Machine-learning estimates, not calculations

{"formula": "zinc-blende GaAs", "case": "Si_Ga–Te_As complex", "xc": "estimated HSE06 hybrid DFT", "complex binding energy for Fermi level in the middle of the gap (energy cost of separating the pair) [eV]": -0.51}
{"formula": "monoclinic ZrO2", "case": "Sn_Zr–Ni_i complex", "xc": "ML-HSE06 hybrid DFT", "complex binding energy for (Sn_Zr-Ni_i)^2+ formed from Sn_Zr^0 + Ni_i^2+ (energy cost of separating the pair) [eV]": 0.26}
{"formula": "α-quartz SiO2", "sg": "P3221", "case": "C on O's site next to Lu on Si's site", "xc": "surrogate HSE06 hybrid DFT", "complex binding energy for (C_O-Lu_Si)^- formed from C_O^0 + Lu_Si^- (energy cost of separating the pair) [eV]": -0.12}
{"formula": "wurtzite AlN", "case": "interstitial Hf (Hf_i) diffusion, q = +4", "xc": "surrogate r2SCAN meta-GGA", "migration barrier [eV]": 1.93}
{"formula": "HfO2", "sg": "Pca21", "case": "N migration by the interstitial mechanism, polar orthorhombic, charge -3", "xc": "ML-predicted r2SCAN meta-GGA", "migration barrier [eV]": 1.33}
{"formula": "fcc Cu", "case": "diffusion of Cu-site As via Cu vacancies", "xc": "ML-predicted r2SCAN meta-GGA", "migration barrier [eV]": 0.82}
{"formula": "InGaZnO4", "sg": "P2/m", "case": "Lu_Ga–V_Ga complex, ordered mixed crystal", "xc": "ML-predicted HSE06 hybrid DFT", "remark": "shallow levels aren't counted", "ε(2−/3−) − Ev [eV]": 1.74}
{"formula": "α-Al2O3", "case": "Mg_Al–Sc_Al complex", "xc": "ML-HSE06 hybrid DFT", "remark": "shallow levels aren't counted", "ε(0/−) − Ev [eV]": 0.89}
{"formula": "wurtzite GaN", "case": "interstitial Ti (Ti_i) diffusion, q = 0", "xc": "ML-r2SCAN meta-GGA", "migration barrier [eV]": 1.92}
{"formula": "Si-I", "case": "Cu_i–Mn_i complex", "xc": "ML-HSE06 hybrid DFT", "complex binding energy for Fermi level at the conduction band minimum (energy cost of separating the pair) [eV]": 0.87}
{"formula": "hexagonal La2O3", "case": "C_O–Li_La complex", "xc": "ML-HSE06 hybrid DFT", "complex binding energy for (C_O-Li_La)^2- formed from C_O^0 + Li_La^2- (energy cost of separating the pair) [eV]": 0.66}
{"formula": "zinc-blende GaP", "case": "interstitial Pt (Pt_i) diffusion, q = +2", "xc": "ML-predicted r2SCAN meta-GGA", "migration barrier [eV]": 1.04}
{"formula": "SiC", "sg": "F-43m", "case": "Cd migration by the vacancy mechanism, 3C, on Si's site, paired with a vacancy of Si, charge +1", "xc": "ML-estimated r2SCAN meta-GGA", "migration barrier [eV]": 4.66}
{"formula": "h-BN", "sg": "P63/mmc", "case": "P on N's site next to S on N's site", "xc": "ML-HSE06 hybrid DFT", "remark": "shallow levels aren't counted", "Ec − ε(+/−) [eV]": 1.24}
{"formula": "Cu2O", "sg": "Pn-3m", "case": "Pd migration by the interstitial mechanism, cuprite, charge +2", "xc": "ML-predicted r2SCAN meta-GGA", "migration barrier [eV]": 0.95}
{"formula": "C", "sg": "Fd-3m", "case": "B on C's site next to a vacancy of C", "xc": "estimated HSE06 hybrid DFT", "complex binding energy for (B_C-V_C)^3- formed from B_C^- + V_C^2- (energy cost of separating the pair) [eV]": 1.3}
{"formula": "β-Si3N4", "case": "Ti_Si–Zn_Si complex", "xc": "ML-HSE06 hybrid DFT", "complex binding energy for Fermi level at the valence band maximum (energy cost of separating the pair) [eV]": 0.35}
{"formula": "SnO2", "sg": "P42/mnm", "case": "Te migration by the interstitial mechanism, rutile, charge +4", "xc": "ML-HSE06 hybrid DFT", "migration barrier [eV]": 1.74}
{"formula": "2H-WS2", "sg": "P63/mmc", "case": "Ag on W's site next to Ti on W's site", "xc": "ML-HSE06 hybrid DFT", "complex binding energy for (Ag_W-Ti_W)^2- formed from Ag_W^- + Ti_W^- (energy cost of separating the pair) [eV]": 0.19}
{"formula": "ZrSiO4", "sg": "I41/amd", "case": "Sn on Si's site next to interstitial Ni", "xc": "ML-HSE06 hybrid DFT", "remark": "shallow levels aren't counted", "ε(3+/2+) − Ev [eV]": 0.56}
{"formula": "zinc-blende ZnSe", "case": "interstitial S (S_i) diffusion, q = +1", "xc": "ML-estimated HSE06 hybrid DFT", "migration barrier [eV]": 0.74}
{"formula": "bixbyite In2O3", "case": "Ba_In–Sn_In complex", "xc": "ML-estimated HSE06 hybrid DFT", "complex binding energy for (Ba_In-Sn_In)^+ formed from Ba_In^0 + Sn_In^+ (energy cost of separating the pair) [eV]": 0.28}
{"formula": "zinc-blende ZnS", "case": "interstitial W (W_i) diffusion, q = +3", "xc": "ML-r2SCAN meta-GGA", "migration barrier [eV]": 1.37}
{"formula": "cubic Sc2O3", "sg": "Ia-3", "case": "Se_O–Zr_Sc complex", "xc": "surrogate HSE06 hybrid DFT", "complex binding energy for Fermi level at the conduction band minimum (energy cost of separating the pair) [eV]": 0.6}